| Compound | Functional | Remark | Mean coordination number (MCN) |
|---|---|---|---|
| amorphous TaSi (atomic ratio Ta:Si = 18:82, 2.321 g/cm3) | ML-r2SCAN+rVV10 | a learned potential made the glass; the potential biases the coordination | 4.8 |
| amorphous GaH (atomic ratio Ga:H = 59:41, 2.521 g/cm3) | ML-r2SCAN+rVV10 | a learned potential made the glass; the potential biases the coordination | 4.7 |
| amorphous Ge21Se27Te28S24 | ML-r2SCAN+rVV10 | a learned potential made the glass | 2.4 |
| amorphous ZrGaTe (atomic ratio Zr:Ga:Te = 31:17:52) | ML-r2SCAN+rVV10 | a learned potential made the glass | 5.5 |
| a-Si30Sb59Te11 | ML-r2SCAN+rVV10 | a learned potential made the glass | 3.4 |
| amorphous Ni41Ta16P43 | ML-r²SCAN | a learned potential made the glass | 9.5 |
| amorphous TaIn (atomic ratio Ta:In = 85:15, 2.321 g/cm3) | ML-r2SCAN+rVV10 | a learned potential made the glass; the potential biases the coordination | 8.7 |
| amorphous SiB0.551C0.306N0.184 (2.721 g/cm3) | ML-r2SCAN+rVV10 | a learned potential made the glass; the potential biases the coordination | 4.1 |